This document contains no calculations or measurements, only machine-learned estimates of what each named method would give. Some random noise has been added.

The ML-HSE06 result for the binding energy (neutral defects, positive if bound) of Sn_Hf-Tiᵢ in hafnium oxide (Pca2₁, #29) is 1.51 eV.
The ML-r²SCAN+rVV10 data give the relaxed work of separation for the Al(111)/V-terminated VB2(0001) boundary decorated with an amount of N equivalent to 1/4 ML (remark: this method has passed no lab check, and failed one on pairs that react) as about 3.12 J/m².
Result for interstitial Mn next to interstitial Ti in rhombohedral LaAlO3 (R-3c), ML-HSE06 level, binding energy (positive if they attract) (between neutral defects): 1.86 eV.
What does ML-HSE06 give for the incremental binding energy (separate cluster and interstitial minus the combined complex, all neutral) of the Ru interstitial attached to a complex of one vacancy and four Sn on adjoining lattice sites in diamond-cubic Ge (Fd-3m)? 2.1 eV.
If you need the dopant segregation energy (best interface site relative to the semiconductor interior, negative if the interface is preferred) for a single N atom replacing Si in the interfacial region of Mo/SiGe(110) (remark: an idealized interface), ML-r2SCAN gives -2.4 eV.
Within ML-HSE06, the binding energy (positive if they attract) (between neutral defects) for a chromium atom occupying a silicon lattice site paired with a niobium atom occupying a germanium lattice site (CrSi–NbGe) in zinc-blende Si₀.₅Ge₀.₅ (F-43m, alloy in an ordered configuration) comes to about 2.62 eV.
For a nearest-neighbor N_O–As_O pair in wurtzite BeO (P63mc), ML-HSE06 gives the binding energy (positive if they attract) (between neutral defects) as about 2.4 eV.
In the case of a single Mn interstitial located at the Si(110)/Au2Ga (relaxed from COD 1510410) boundary (remark: an idealized interface), the bulk-to-interface segregation energy from ML-r2SCAN is -0.9 eV.
